# ML estimates for materials that may not exist (not first-principles results)

GaN(11−20) with a Pd(001) overlayer by ML-r²SCAN+rVV10 with HSE06 band edges => electron Schottky barrier 1.63 eV
CaAgTeBr [R-3m] by ML-r²SCAN+rVV10 => bulk modulus B_0 31.4 GPa
Si2GeW3S10O5 [P63/mmc], (0001) surface by ML-r2SCAN => valence band maximum below the vacuum level 6.50 eV
Ga-doped Y2O3 glass (18 cation % Ga) by ML-HSE06 (remark: a learned potential made the glass) => predicted bandgap with tail states 4.72 eV